These calculated values have been blurred a little, so none is exact

approximate HSE predicts that interstitial zirconium (Zr_i) diffusion in orthorhombic HfO2 (hafnium oxide) [Pca2_1] (polar orthorhombic, q = +2, unpaired electrons: 2) (remark: The search reached its limit of time before it had tried every likely hop, so a lower path is likelier than usual; r2SCAN's barrier changed by +0.51 eV from the smaller supercell to the larger, so it may not be converged in the cell's size; If the spin changes on the way, to 0 unpaired electrons, the barrier in r2SCAN could be as low as 2.00 eV; If the spin changes on the way, to 0 unpaired electrons, the barrier in HSE06 could be as low as 2.05 eV) has a migration barrier (within the (0 1 0) plane) of 2.42 eV.
approximate r²SCAN gives migration of the Li_Zn–V_Zn pair in cubic ZnS (zinc sulfide) [F-43m] (zinc-blende, q = -3) (remark: The guest and the vacancy have formal charges of one sign, so they may repel, and be kept together only by the definition) a migration barrier (in all three dimensions) of 1.42 eV.
approximate HSE gives Ag migration by the interstitial mechanism in GaP [F-43m] (zinc-blende, charge +1) a migration barrier (in all three dimensions) of 0.41 eV.
approximate r²SCAN gives interstitial bromine (Br_i) diffusion in cubic C [Fd-3m] (diamond-cubic, q = +1) a migration barrier (in all three dimensions) of 6.11 eV.